Surrogate-model predictions

Within estimated HSE06, an In_Hf substitution next to a Hf vacancy in monoclinic HfO2 (space group P21/c) is found to have a binding energy with pair and constituents neutral of 0.8 eV.
Within estimated HSE06, K on the Si site paired with interstitial Co in zinc-blende SiGe (an ordered alloy) is found to have an equilibrium binding energy at mid-gap of 0.9 eV.
A complex of chlorine in place of one oxygen atom and a germanium atom occupying a zinc site in wurtzite ZnO was studied in ML-predicted HSE06, where its charge-neutral pair binding energy equals 0.05 eV.
The Si_Al-Si_Al complex in α-Al2O3 was studied in ML-predicted HSE06, where its binding energy (positive if they attract) (Si_Al(+1) + Si_Al(+1) → Si_Al–Si_Al(+2)) equals -0.4 eV.
Within ML-predicted HSE06, Ga at a site normally held by Ge as a nearest neighbour of the O_i defect in diamond-cubic Ge (space group Fd-3m) is found to have a neutral complex dissociation energy of 0.12 eV.
Within ML-HSE06, the S_N-Ti_Si complex in beta-Si3N4 is found to have a defect-pair binding energy for S_N(-1) + Ti_Si(-2) → S_N–Ti_Si(-3) of 0.1 eV.
A nearest-neighbor pair of Te replacing a N atom and Sn replacing a Ga atom in wurtzite GaN was studied in estimated HSE06, where its reaction energy gain for Sn_Ga(+1) + Te_N(+1) + e⁻ → Sn_Ga–Te_N(+1) equals -0.72 eV.
A single Mo atom replacing In adjacent to an extra Cu atom between lattice sites in bixbyite In2O3 (space group Ia-3) was studied in surrogate HSE06, where its association energy for Mo_In(+3) + Cu_i(+1) → Mo_In–Cu_i(+4) equals -0.93 eV.
Within surrogate HSE06, the 1NN complex of the Ge_Y substitutional defect with the Ag_Y substitutional defect in bixbyite Y2O3 is found to have a binding energy (Fermi level at mid-gap) of 0.88 eV.
C on O's site next to W on Zr's site in monoclinic ZrO2 was studied in surrogate HSE06, where its binding energy of the -2 complex equals 0.54 eV.
The N-on-C substitution and Au substituting for Si on neighbouring sites in 4H-SiC (space group P63mc) was studied in ML-HSE06, where its binding energy (positive if they attract) (Au_Si(-3) + N_C(+1) → Au_Si–N_C(-2)) equals 2.46 eV.
The F_O substitutional defect immediately neighbouring the Be-on-Zr substitution in Hf0.5Zr0.5O2 in hafnia's polar orthorhombic form, with Hf and Zr in alternate (001) planes was studied in ML-predicted HSE06, where its binding energy with pair and constituents neutral equals 4.77 eV.
Within ML-HSE06, a Mn_i interstitial beside interstitial Mn in diamond cubic Si (space group Fd-3m) is found to have a binding energy for all-neutral constituents of 1.13 eV.
Within ML-estimated HSE06, Si at a site normally held by B in the first coordination shell of one W atom in place of a host B atom in h-BN (space group P63/mmc) is found to have a binding energy associated with Si_B(0) + W_B(+1) → Si_B–W_B(+1) of 0.72 eV.
Within ML-HSE06, Al on C's site next to Zr on C's site in diamond is found to have a stabilization energy of the pair in Al_C(+1) + Zr_C(+1) → Al_C–Zr_C(+2) of 3.23 eV.
Within estimated HSE06, tantalum in place of one scandium atom paired with an extra, interstitial potassium atom in C-type Sc2O3 is found to have a complex binding energy, Ta_Sc(0) + K_i(+1) → Ta_Sc–K_i(+1) of 0.29 eV.
One Sc atom in place of a host Zn atom immediately neighbouring interstitial Co in zinc-blende ZnS was studied in ML-HSE06, where its binding energy for Sc_Zn(+1) + Co_i(+2) → Sc_Zn–Co_i(+3) equals -0.79 eV.
Within ML-HSE06, C at an interstitial site immediately neighbouring the Zn_Ga substitutional defect in monoclinic Ga2O3 is found to have a binding energy of the complex formed via Zn_Ga(-1) + C_i(+1) → Zn_Ga–C_i(0) of 0.71 eV.
The W_Si-H_i complex in zircon-type ZrSiO4 was studied in surrogate HSE06, where its fixed-charge binding energy (q = +3) equals -0.53 eV.
The As_O-Sc_Ti pair in anatase TiO2 was studied in estimated HSE06, where its binding energy (positive if they attract) (As_O(+2) + Sc_Ti(-1) → As_O–Sc_Ti(+1)) equals 0.41 eV.
Within estimated HSE06, C at a site normally held by O adjacent to Cl at a site normally held by O in cuprite Cu2O is found to have a complex binding energy with E_F at mid-gap of 0.66 eV.
The Cu_i-K_i pair in hexagonal La2O3 (space group P-3m1) was studied in ML-estimated HSE06, where its binding energy evaluated at mid-gap equals 0.05 eV.
The nearest-neighbour configuration of Si on the O sublattice and As at a site normally held by O in alpha-SnO was studied in surrogate HSE06, where its binding energy of the neutral pair equals 1.15 eV.
The nearest-neighbour pair of the Mn interstitial and one Ge atom in place of a host In atom in In0.5Ga0.5As, with In and Ga in alternate (001) planes (the real alloy is mostly random) was studied in estimated HSE06, where its binding energy (attraction positive) for Ge_In(+1) + Mn_i(0) → Ge_In–Mn_i(+1) equals 0.12 eV.